Surrogate-model predictions

We ran ML-HSE06 on N on O's site next to Sc on Zr's site in HfZrO4 (Pc) (an ordered alloy) and found that its binding energy when E_F lies at the conduction band's bottom is -0.33 eV.
We ran ML-HSE06 on the Mg_Si-Sn_Si pair in β-Si3N4 and found that its binding energy (attraction positive) for Mg_Si(-1) + Sn_Si(0) → Mg_Si–Sn_Si(-1) is 0.04 eV.
When the Cu_Mo-F_i pair in 2H-MoS2 is calculated with estimated HSE06 (remark: shallow levels aren't counted), the transition level for 0/-1 relative to the VBM is 0.13 eV.
When substitutional C on the Si sublattice next to substitutional Ga on the O sublattice in alpha-quartz SiO2 (P3221) is calculated with ML-predicted HSE06 (remark: shallow levels aren't counted), the +2/+1 ionization level above the VBM is 1.8 eV.
We ran estimated HSE06 on Au migration by the interstitial mechanism in LiTaO3 (R3c) (rhombohedral, charge -1) and found that its migration enthalpy is 0.97 eV.
We ran ML-estimated HSE06 on B on Mg's site next to Ba on Mg's site in rock-salt MgO (remark: shallow levels aren't counted) and found that its -1/-2 level, VBM-referenced is 6.52 eV.
We ran ML-DFT-HSE06 on a vanadium interstitial defect adjacent to Al-site Y in sapphire (Al2O3) and found that its complex binding energy (Y_Al^{×} + vanadium_i′ + e⁻ → (Y_Al-vanadium_i)′′, energy cost of separating the pair) is 0.95 eV.
When the nearest-neighbour pair of Cl at a site normally held by S and an extra Mn atom between lattice sites in tungstenite (WS2) (P63/mmc) is calculated with ML-HSE06, the pair binding energy (Cl_S(0) + Mn_i(+1) → Cl_S–Mn_i(+1)) is 0.34 eV.
We ran surrogate HSE06 on an O atom occupying a Te site beside C replacing a Cd atom in zinc-blende CdTe and found that its neutral binding energy is 0.62 eV.
We ran ML-predicted HSE06 on the nearest-neighbour pair of Si substituting for Ge and the Al_Ge substitutional defect in alpha-quartz GeO2 and found that its fixed-charge binding energy (q = -1) is -0.02 eV.
When a nearest-neighbor pair of a Sc_Al substitution and As in place of one N atom in wurtzite AlN (P63mc) is calculated with surrogate HSE06, the binding energy (attraction positive) for As_N(+3) + Sc_Al(0) + h⁺ → As_N–Sc_Al(+4) is 0.66 eV.
When one Fe atom in an interstitial position in the first coordination shell of a single O atom replacing C in 4H-SiC is calculated with ML-predicted HSE06 (remark: shallow levels aren't counted), the ε(+3/+2) above the valence band maximum is 0.38 eV.
When a hydrogen atom at an interstitial site beside a hydrogen atom at an interstitial site in zinc-blende GaAs is calculated with ML-predicted HSE06, the binding energy (positive if they attract) (H_i(-1) + H_i(+1) → H_i–H_i(0)) is 1.89 eV.
We ran ML-predicted HSE06 on a complex of an In atom occupying a Hf site and a Re_Hf substitution in monoclinic HfO2 (P21/c) and found that its binding energy (positive if they attract) (Fermi level at the host's own trapped hole's level) is 0.08 eV.
When Re substituting for In next to the In monovacancy in bixbyite In2O3 (Ia-3) is calculated with estimated HSE06, the neutral binding energy is 4.39 eV.
When the Ti_Zr substitutional defect adjacent to one Te atom in place of a host O atom in monoclinic ZrO2 (P21/c) is calculated with surrogate HSE06, the neutral complex dissociation energy is 0.98 eV.
We ran ML-HSE06 on a Be_i interstitial beside Mo replacing a C atom in C (Fd-3m) and found that its binding energy when E_F lies at the conduction band's bottom is 1.99 eV.
When the nearest-neighbour configuration of Ca occupying one In site and Sn occupying one Ga site in InGaZnO4 (P2/m) (an ordered alloy) is calculated with estimated HSE06 (remark: shallow levels aren't counted), the +1/0 thermodynamic level (from VBM) is 0.16 eV.
When a nearest-neighbor pair of a Na_In substitution and boron substituting for indium in zinc-blende InP (F-43m) is calculated with ML-predicted HSE06, the pair binding energy at total charge -2 is 0.2 eV.
We ran ML-predicted HSE06 on Lu on the Si sublattice directly beside Zn at a site normally held by Si in c-Si and found that its binding energy (positive if they attract) (Lu_Si(+1) + Zn_Si(0) → Lu_Si–Zn_Si(+1)) is 1.83 eV.
When Mg on the Au site paired with a Au vacancy in Au (Fm-3m) (fcc) is calculated with ML-r2SCAN, the activation energy for migration is 0.77 eV.
We ran surrogate HSE06 on the Ba_Ga-V_O pair in β-Ga2O3 and found that its charge-conserving binding energy for Ba_Ga(-1) + v_O(0) → Ba_Ga–v_O(-1) is 0.79 eV.
When germanium at a boron site paired with molybdenum substituting for boron in cubic BAs (F-43m) is calculated with surrogate HSE06, the energy lowering upon pairing, Ge_B(+1) + Mo_B(+2) → Ge_B–Mo_B(+3) is -0.78 eV.
We ran ML-HSE06 on Ca at a Ce site paired with Mg substituting for Ce in ceria (CeO2) (Fm-3m) (remark: shallow levels aren't counted) and found that its transition level above valence band (-2/-4) is 1.56 eV.
When an extra, interstitial chromium atom next to an extra, interstitial nitrogen atom in rutile SnO2 (P42/mnm) is calculated with ML-estimated HSE06, the stabilization energy of the pair in Cr_i(+3) + N_i(+2) → Cr_i–N_i(+5) is -1.52 eV.
When a single O vacancy directly beside an interstitial Mn atom in C-type Sc2O3 is calculated with ML-predicted HSE06, the binding energy (positive if they attract) (v_O(+2) + Mn_i(+1) → v_O–Mn_i(+3)) is 0.18 eV.
We ran estimated r2SCAN on I on interstitial sites with charge -1 in ZnS (zinc-blende) and found that its activation energy for migration is 0.74 eV.
We ran ML-HSE06 on Ge on Zn's site next to a vacancy of Zn in cubic ZnSe and found that its binding energy with the Fermi level at the valence band's top is 0.45 eV.
When Ni on interstitial sites, q = +1 in hexagonal La2O3 is calculated with ML-estimated HSE06, the long-range migration barrier is 0.69 eV.
When a nearest-neighbor pair of a hafnium vacancy and chlorine on the oxygen site in hafnon, HfSiO4 is calculated with ML-HSE06, the reaction energy gain for Cl_O(+1) + v_Hf(-2) → Cl_O–v_Hf(-1) is 3.45 eV.
We ran ML-HSE06 on the Al_Ge-V_Si complex in zinc-blende SiGe (F-43m) (an ordered alloy) and found that its fixed-charge binding energy for Al_Ge(-1) + v_Si(0) → Al_Ge–v_Si(-1) is 0.74 eV.
We ran ML-HSE06 on Cd on Y's site next to Si on Y's site in C-type Y2O3 and found that its binding energy (attraction positive) for Cd_Y(-3) + Si_Y(-1) → Cd_Y–Si_Y(-4) is 0.11 eV.